{"compound": "MgAl2SeO6", "space_group": "#15", "method": "ML-r²SCAN", "highest long-wavelength LO phonon frequency ωLO [cm-1]": 943}